Nb15H12P2O3 in P-6c2, no. 188 was studied in ML-HSE06 hybrid DFT, where its predicted Eg equals 0.00 eV.
an Im-3m W(110)/P6/mmm ZrB2(0001) stack was studied in ML-r²SCAN+rVV10 (remark: this method failed a lab check), where its work of separation (WoS) equals 6.10 J m-2.
Within ML-r²SCAN with HSE06 band edges, TaB2 on 4H-SiC(0001) (remark: this method failed a lab check) is found to have an n-type Schottky barrier height of 0.29 eV.
Within ML-r²SCAN+rVV10, the (100) surface of MgPd in Pm-3m, no. 221 is found to have a surface energy γ of 1.78 J m-2.
Within an ML model of the bands' velocities (r²SCAN, with PBEsol's spin-orbit correction), Ti2GaSbPd2 in C2/m is found to have a ħω_p (r²SCAN) of 1.59 eV.
LuCu4Al7O16 in P1, no. 1 was studied in ML-r2SCAN meta-GGA (remark: without LO-TO splitting), where its top zone-centre optical mode equals 768 cm^-1.
Cu2CoTiS4 in I-42m, no. 121 was studied in ML-r2SCAN meta-GGA, where its predicted Eg equals 0.47 eV.
Within ML-r²SCAN+rVV10, a stack of two Pb3As2Te6 monolayers (remark: this method failed a lab check) is found to have a reversible work of separation per unit interface area of 0.349 J m-2.
melt-quenched amorphous Ge0.09H0.91 (ρ = 3.115 g/cm³) was studied in ML-r²SCAN+rVV10 (remark: a learned potential made the glass), where its formation energy per atom equals 0.16 eV per atom.
La18Mg2ZnCu6 in P-1, no. 2 was studied in ML-r2SCAN meta-GGA, where its bulk modulus B0 equals 33.4 GPa.
Within an ML model of a dielectric-dependent hybrid + spin-orbit coupling, the PbTiO3/AgNbO3 heterojunction (substrate: NdScO3(001)) (remark: this method failed a lab check) is found to have a CBO (second layer relative to the first layer) of -0.40 eV.
the CoAl/ZnO(000-1) metal-semiconductor junction was studied in ML-r2SCAN meta-GGA, where its energy per unit interface area equals -1.93 J m-2.